Hf3TiO8 in P-43m; ML-r2SCAN; mean κ_lat at 300 K with no phonon–isotope scattering (r2SCAN phonon BTE): 4.0 W/m·K
Cd3NiSb2O9 in #194, (0001) slab, from the bulk band edges; ML-HSE06; IP: 6.96 eV
YNi4Sn2 in #140; ML-r2SCAN; estimated bandgap: 0.00 eV
SiIn4Te4 in I-4, (110) surface; ML-r2SCAN; surface energy σ: 0.29 J m⁻²
Pd3V2S8 in #164, Cl_S defect, in the growth that favours it most; ML-r2SCAN+rVV10 with HSE06 band edges (remark: further charges may be stable); formation energy for EF in the middle of the band gap: 0.66 eV
a-Zr0.9Al0.1O1.95 on top of SiGe3; ML-r2SCAN with hybrid band edges (remark: a learned potential made the glass; this method failed a lab check); barrier height for electrons going from the semiconductor to the insulator: 1.87 eV
a-Sr0.5Ti0.5O0.91N0.39 on top of 4H-SiC; ML-r2SCAN with hybrid band edges (remark: a learned potential made the glass; this method failed a lab check); barrier height for electrons going from the semiconductor to the insulator: -0.01 eV
Ba2SrSb3Pd3 in P4mm, (211) surface; ML-RPBE; RPBE-calculated hydrogen adsorption energy ΔE_H*: 0.01 eV